ML estimates for possibly hypothetical materials:

a-ZrO2/crystalline Mg3Au interface; ML-DFT (r2SCAN) (remark: a learned potential made the glass; this method failed a lab check); effective gate work function φm,eff: 3.53 eV
a-HfO2/crystalline W3Ag interface; ML-DFT (r2SCAN) (remark: a learned potential made the glass; this method failed a lab check); effective gate work function φm,eff: 4.03 eV
a-HfO2/Pt3Sb interface; ML-DFT (r2SCAN) (remark: a learned potential made the glass; this method failed a lab check); effective gate work function φm,eff: 4.88 eV
crystalline NbTaN2 on amorphous HfO2; ML-DFT (r2SCAN) (remark: a learned potential made the glass; this method failed a lab check); effective gate work function φm,eff: 4.49 eV
crystalline Ta3WN4 on amorphous Al2O3 with 2 O/nm² between them; ML-DFT (r2SCAN) (remark: a learned potential made the glass; this method failed a lab check); effective gate work function φm,eff: 5.53 eV
Pd3Sr on amorphous HfO2; ML-DFT (r2SCAN) (remark: a learned potential made the glass; this method failed a lab check); effective gate work function φm,eff: 4.01 eV
crystalline V3YN4 on amorphous HfO2; ML-DFT (r2SCAN) (remark: a learned potential made the glass; this method failed a lab check); effective gate work function φm,eff: 3.74 eV
a-SiO2/Co3Cr interface; ML-DFT (r2SCAN) (remark: a learned potential made the glass; this method failed a lab check); effective gate work function φm,eff: 4.22 eV
Re3Au on amorphous HfSiO4; ML-DFT (r2SCAN) (remark: a learned potential made the glass; this method failed a lab check); effective gate work function φm,eff: 4.63 eV
a-Al2O3/Os3Lu interface, interfacial oxygen 2 nm⁻²; ML-DFT (r2SCAN) (remark: a learned potential made the glass; this method failed a lab check); effective gate work function φm,eff: 3.96 eV
a-ZrO2/crystalline Sc interface; ML-DFT (r2SCAN) (remark: a learned potential made the glass; this method failed a lab check); effective gate work function φm,eff: 3.49 eV
a-ZrO2/crystalline Hf3InN4 interface; ML-DFT (r2SCAN) (remark: a learned potential made the glass; this method failed a lab check); effective gate work function φm,eff: 3.86 eV
a-HfO2/CaHf interface, interfacial oxygen 4.5 nm⁻²; ML-DFT (r2SCAN) (remark: a learned potential made the glass; this method failed a lab check); effective gate work function φm,eff: 3.31 eV
a-Al2O3/crystalline WZr interface, interfacial oxygen 7 nm⁻²; ML-DFT (r2SCAN) (remark: a learned potential made the glass; this method failed a lab check); effective gate work function φm,eff: 3.65 eV
a-HfO2/LuTi interface, interfacial oxygen 4.5 nm⁻²; ML-DFT (r2SCAN) (remark: a learned potential made the glass; this method failed a lab check); effective gate work function φm,eff: 3.35 eV
a-ZrO2/GaTi interface, interfacial oxygen 2 nm⁻²; ML-DFT (r2SCAN) (remark: a learned potential made the glass; this method failed a lab check); effective gate work function φm,eff: 3.91 eV
crystalline TiSiC2 on amorphous ZrO2; ML-DFT (r2SCAN) (remark: a learned potential made the glass; this method failed a lab check); effective gate work function φm,eff: 3.96 eV
a-Al2O3/Au3La interface; ML-DFT (r2SCAN) (remark: a learned potential made the glass; this method failed a lab check); effective gate work function φm,eff: 3.77 eV
crystalline MoTa on amorphous HfO2; ML-DFT (r2SCAN) (remark: a learned potential made the glass; this method failed a lab check); effective gate work function φm,eff: 3.89 eV
a-Al2O3/Y3Au interface; ML-DFT (r2SCAN) (remark: a learned potential made the glass; this method failed a lab check); effective gate work function φm,eff: 3.40 eV
a-ZrO2/largely disordered TaPb interface, interfacial oxygen 2 nm⁻²; ML-DFT (r2SCAN) (remark: a learned potential made the glass; this method failed a lab check); effective gate work function φm,eff: 3.89 eV
a-ZrO2/MoMg interface; ML-DFT (r2SCAN) (remark: a learned potential made the glass; this method failed a lab check); effective gate work function φm,eff: 3.57 eV
a-HfO2/Ru3Ca interface; ML-DFT (r2SCAN) (remark: a learned potential made the glass; this method failed a lab check); effective gate work function φm,eff: 3.38 eV
crystalline Au3Cu on amorphous HfSiO4; ML-DFT (r2SCAN) (remark: a learned potential made the glass; this method failed a lab check); effective gate work function φm,eff: 5.11 eV